crystal; space group; system; theory; result
Ga₈P₇Sb; F4̄3m, #216; -; ML-r²SCAN; average LTC at 300 K excluding isotope scattering, from r2SCAN Boltzmann transport calculations 44 W m⁻¹ K⁻¹
Mg8Zn8PdPt7O32; P21/c; at 300 K; ML-r²SCAN; k_L (no isotope scattering) 12.0 W m⁻¹ K⁻¹
As₂CuFe₂O₁₄S₂; P1̄, #2; at a temperature of 300 K; ML-r²SCAN; k_L (no isotope scattering) 2.35 W m⁻¹ K⁻¹
O₂Si₉Y; P3̄m1, #164; temperature: 300; ML-r²SCAN; average LTC at 300 K excluding isotope scattering, from r2SCAN Boltzmann transport calculations 24.8 W m⁻¹ K⁻¹
Al₄C₄MgSr; P2/m, #10; at a temperature of 300 K; ML-r²SCAN; k_L (no isotope scattering) 11.7 W m⁻¹ K⁻¹
AsBiCs₂LiRb; P1, #1; temperature: 300; ML-r2SCAN+rVV10; average LTC at 300 K excluding isotope scattering, from r2SCAN Boltzmann transport calculations 0.35 W m⁻¹ K⁻¹
Ag₂Cu₂MoO₆; C2/m, #12; at a temperature of 300 K; ML-r²SCAN; k_L (no isotope scattering) 3.05 W m⁻¹ K⁻¹
Al₂O₁₂Sn₂Sr₅; C222, #21; -; ML-r²SCAN; average LTC at 300 K excluding isotope scattering, from r2SCAN Boltzmann transport calculations 2.61 W m⁻¹ K⁻¹
Cr₂O₆Si; Pnnm, #58; at a temperature of 300 K; ML-r2SCAN+U; k_L (no isotope scattering) 26.4 W m⁻¹ K⁻¹
AlBSe₄Zn; I4̄, #82; -; ML-r²SCAN; average LTC at 300 K excluding isotope scattering, from r2SCAN Boltzmann transport calculations 10.0 W m⁻¹ K⁻¹
AcBiOS₂; Fm3̄m, #225; at a temperature of 300 K; ML-r²SCAN; k_L (no isotope scattering) 2.73 W m⁻¹ K⁻¹
GeMnO₅Sr; C2/c, #15; at a temperature of 300 K; ML-r2SCAN+U; k_L (no isotope scattering) 6.3 W m⁻¹ K⁻¹
CuScTi4O10; C2/m; at 300 K; ML-r2SCAN+U; k_L (no isotope scattering) 3.11 W m⁻¹ K⁻¹
As₆Ga₂In₁₁Li₃S₄Se₆; Cm, #8; temperature: 300; ML-r²SCAN; average LTC at 300 K excluding isotope scattering, from r2SCAN Boltzmann transport calculations 4.2 W m⁻¹ K⁻¹
Mn₂O₆ReTi; Pnma, #62; at a temperature of 300 K; ML-r2SCAN+U; k_L (no isotope scattering) 3.4 W m⁻¹ K⁻¹
Mg₇MoO₂₅Sn₈; P4̄, #81; at a temperature of 300 K; ML-r2SCAN+rVV10; k_L (no isotope scattering) 10.6 W m⁻¹ K⁻¹